AgAu2 [I4/mmm] / ML-r²SCAN / D(E_F): 0.256 per eV per atom